Estimates, from a fitted model

compound | ML-estimated Debye temperature [K]
Nd$_{0.75}$Ho$_{0.25}$: 161
HfOs$_4$As$_{12}$: 359
VInNi$_2$: 259
Sr$_2$Cr$_3$(AsS)$_2$: 287
Ba0.42Ni4Sb1.48Sn10.52: 251
ZrGeF$_6$: 289
Nd$_2$Zn$_{12}$As$_7$: 271
In$_5$S$_4$Ge: 223
B$_{0.75}$In$_{0.25}$As (F$\bar{4}$3m): 450
LuPd$_2$Ga: 220
KPd$_2$Sn$_2$: 184
Sr$_6$Zn$_2$Cu$_3$Se$_9$O$_{29}$: 315
LuCr$_6$Al$_6$: 500
Cs(PO)$_2$: 206
Hf$_4$Ag$_2$O: 223
Fe$_{0.39}$O$_{0.61}$: 590
La$_{0.3}$Bi$_{0.7}$FeAsO: 240
Ru$_3$Si: 431
CaCdCu$_4$: 285
LaOs4Ge12: 342
CdCu$_2$SnO$_4$: 321
Ca$_3$Rh$_4$Sn$_4$: 242
ZnLuCuTe$_3$ (Cmcm): 180
CaAlCd$_2$InSb$_4$: 195